Rough figures, taken from calculations and perturbed at random

compound	symmetry	system	functional	remark	result
wurtzite AlN	P63mc	nearest-neighbour configuration of a single N interstitial and an interstitial N atom	approximate HSE06	-	binding energy (positive if they attract) (N_i(0) + N_i(0) → N_i–N_i(0)) 1.53 eV
germanium	-	nearest-neighbour configuration of Sb at a site normally held by Ge and a single H interstitial	approximate HSE06	-	binding energy for E_F pinned at the valence band's top -0.05 eV
tetragonal SrTiO3	I4/mcm	interstitial H beside F replacing an O atom	approximate HSE06	sensitive to the host's soft mode; the perfect host can distort, which the reference lacks	binding energy of the neutral pair 0.1 eV
C	Fd-3m	complex of a C_i interstitial and interstitial H	approximate HSE06	-	neutral complex dissociation energy 3.9 eV
β-Si3N4	P63/m	P at a site normally held by Si and B at a site normally held by Si on neighbouring sites	approximate HSE06	-	pair binding energy for a Fermi level at mid-gap 0.69 eV
4H-SiC	-	substitutional P on the Si sublattice beside P on the Si site	approximate HSE06	-	binding energy (positive if they attract) (Fermi level at mid-gap) -0.55 eV
molybdenite (MoS2)	P63/mmc	Re atom occupying a Mo site beside F in place of one S atom	approximate HSE06	the donor level of Re_Mo is probably too deep	binding energy (positive if they attract) (between neutral defects) 0.69 eV
alpha-Al2O3	R-3c	C on Al's site next to Mg on Al's site	approximate HSE06	-	pair binding energy at total charge +3 0.67 eV